ML estimates for real and hypothetical materials (not first-principles results):

BeGaLaO4 (R-3); ML-r²SCAN, quasi-harmonic to first order; mean linear thermal expansion coefficient at room temperature from r2SCAN: 5.2 ×10⁻⁶ K⁻¹
KTlSiSe3 (C2/m); ML-r2SCAN; α_V/3 at room temperature: 27.8 ×10⁻⁶ K⁻¹
MnSc2O4 (Pmma); ML-r²SCAN+U; α_V/3 at room temperature: 7.4 ×10⁻⁶ K⁻¹
Rb2Ta3Ga10Mo (P2/c); ML-r2SCAN; α_V/3 at room temperature: 14.8 ×10⁻⁶ K⁻¹
Mg21Sn6Sb4P2 (R-3m); ML-r2SCAN; α_V/3 at room temperature: 15.0 ×10⁻⁶ K⁻¹
Hf6Ba2N5 (C2/m); ML-r²SCAN, quasi-harmonic to first order; mean linear thermal expansion coefficient at room temperature from r2SCAN: 7.3 ×10⁻⁶ K⁻¹
Zr8AlIn4Ir4 (P4/mmm); ML-r²SCAN, quasi-harmonic to first order; mean linear thermal expansion coefficient at room temperature from r2SCAN: 9.0 ×10⁻⁶ K⁻¹
Pm3AlGaCo5 (C2/c); ML-r²SCAN, quasi-harmonic to first order; mean linear thermal expansion coefficient at room temperature from r2SCAN: 12.0 ×10⁻⁶ K⁻¹
Hf4ZrPd (P4/mmm); ML-r²SCAN, quasi-harmonic to first order; mean linear thermal expansion coefficient at room temperature from r2SCAN: 8.0 ×10⁻⁶ K⁻¹
Zr10In3Sn3 (P-62m); ML-r²SCAN+rVV10, quasi-harmonic to first order; mean linear thermal expansion coefficient at room temperature from r2SCAN: 7.9 ×10⁻⁶ K⁻¹
HfTaAs4 (F-43m); ML-r²SCAN, quasi-harmonic to first order; mean linear thermal expansion coefficient at room temperature from r2SCAN: 9.9 ×10⁻⁶ K⁻¹
Ba3Ti2O7 (I4/mmm); ML-r²SCAN, quasi-harmonic to first order; mean linear thermal expansion coefficient at room temperature from r2SCAN: 12.2 ×10⁻⁶ K⁻¹